A fitted model's guesses for real and hypothetical materials (not calculations).

Task: estimate the ML-DFT-r2SCAN result for amorphous Al2O3 with a largely disordered AlLu overlayer (remark: a learned potential made the glass).
Answer: unrelaxed work of separation 3.55 J/m²

Task: estimate the ML-DFT-HSE06 result for Hf6CMg12 (R-3).
Answer: predicted band gap 0.00 eV

Task: estimate the ML-DFT-r2SCAN result for the V_{Mn}^0 defect in SbMn2Si4 (Immm) (under manganese-rich conditions).
Answer: formation energy 1.82 eV

Q: What does ML-DFT-r2SCAN give for Cd3SiO3 (Pmma)?
A: The formation energy is -1.60 eV/atom.

Task: estimate the ML-DFT-HSE06 result for Rb2NaTlBr4 (Pccn).
Answer: predicted band gap 4.42 eV

Task: estimate the ML-DFT-r2SCAN result for SrY2S4 (I-42d).
Answer: mean electron effective mass 0.82 m_e

Task: estimate the ML-r²SCAN+rVV10 with HSE06 band edges result for a trigonal SrMg2Sb2(0001)/tetragonal BaCu2O2(100) junction.
Answer: valence offset (film less substrate) 1.51 eV

Task: estimate the ML-r²SCAN+rVV10 result for a-Si24.6B5.6Sc4.9O64.9 (remark: a learned potential made the glass).
Answer: formation energy -2.99 eV/atom

Task: estimate the ML-DFT-r2SCAN result for Mg2CoRhO6 (R3).
Answer: formation energy -1.73 eV/atom

Q: What does ML-DFT-r2SCAN give for TlPr3O6 (Cmc21)?
A: The mean electron effective mass is 0.56 m_e.

Task: estimate the ML-r²SCAN+U result for Rb3FeF7 (P4/mbm).
Answer: bulk modulus 28.2 GPa

Task: estimate the ML-r²SCAN with HSE06 band edges result for P on S's site in ZrSnS3 (Pnma) (in the growth that favours it most) (remark: further charges may be stable).
Answer: formation energy with Fermi level in mid gap 0.99 eV